# Surrogate-model predictions for known or invented materials (not simulated directly)

1. C9H7InO4 (Pm): ML-DFT-r2SCAN r2SCAN band gap before spin-orbit correction 3.14 eV
2. Li2CdGeS4 (I-42m, No. 121): ML-DFT-r2SCAN r2SCAN band gap before spin-orbit correction 2.82 eV
3. C14H14BrSbO2 (Cc): ML-DFT-r2SCAN r2SCAN band gap before spin-orbit correction 3.51 eV
4. C12H16Cl2O3S (P-1): ML-DFT-r2SCAN r2SCAN band gap before spin-orbit correction 4.09 eV
5. Li2IBr (P3m1, No. 156): ML-DFT-r2SCAN r2SCAN band gap before spin-orbit correction 4.78 eV
6. C7H13Cl3HgN2 (Cc, No. 9): ML-DFT-r2SCAN r2SCAN band gap before spin-orbit correction 3.62 eV
7. Mg2TaBO6 (Pnma): ML-DFT-r2SCAN r2SCAN band gap before spin-orbit correction 4.87 eV
8. Ca3As2P (P-62m, No. 189): ML-DFT-r2SCAN r2SCAN band gap before spin-orbit correction 0.23 eV
9. potassium sodium zirconium sulfide K2Na2ZrS4 (P3, No. 143): ML-DFT-r2SCAN r2SCAN band gap before spin-orbit correction 3.21 eV
10. Ag8TeF6 (R-3, No. 148): ML-DFT-r2SCAN r2SCAN band gap before spin-orbit correction 0.35 eV
11. cadmium pyrophosphate (Cd2P2O7) (C2/m, No. 12): ML-DFT-r2SCAN r2SCAN band gap before spin-orbit correction 3.75 eV
12. sodium thorium cobalt hydride NaThCoH6 (F-43m, No. 216): ML-DFT-r2SCAN r2SCAN band gap before spin-orbit correction 0.73 eV
13. C3H12F3N (Pnma, No. 62): ML-DFT-r2SCAN r2SCAN band gap before spin-orbit correction 8.13 eV
14. Al2V2S5 (R-3m): ML-DFT-r2SCAN r2SCAN band gap before spin-orbit correction 0.86 eV
15. InSbS4 (P21, No. 4): ML-DFT-r2SCAN r2SCAN band gap before spin-orbit correction 1.24 eV
16. strontium calcium selenide Sr3CaSe4 (P4/mmm, No. 123): ML-DFT-r2SCAN r2SCAN band gap before spin-orbit correction 2.61 eV
17. Be3InSe4F (I4/mcm, No. 140): ML-DFT-r2SCAN r2SCAN band gap before spin-orbit correction 1.97 eV
18. indium aluminum selenide InAlSe2 (I-42d, No. 122): ML-DFT-r2SCAN r2SCAN band gap before spin-orbit correction 1.43 eV
19. silver scandium selenide AgScSe2 (P-421m, No. 113): ML-DFT-r2SCAN r2SCAN band gap before spin-orbit correction 0.95 eV
20. C34H22F4 (P-1, No. 2): ML-DFT-r2SCAN r2SCAN band gap before spin-orbit correction 2.07 eV
21. aluminum monoxide (AlO) (R-3m, No. 166): ML-DFT-r2SCAN r2SCAN band gap before spin-orbit correction 0.98 eV
22. cesium silver tantalum sulfide Cs2AgTaS4 (Fddd, No. 70): ML-DFT-r2SCAN r2SCAN band gap before spin-orbit correction 2.94 eV
23. potassium silver titanium selenide KAg3TiSe4 (P-43m, No. 215): ML-DFT-r2SCAN r2SCAN band gap before spin-orbit correction 1.45 eV
24. sodium thallium iron fluoride NaTl2FeF6 (I4/m, No. 87): ML-DFT-r2SCAN r2SCAN band gap before spin-orbit correction 2.61 eV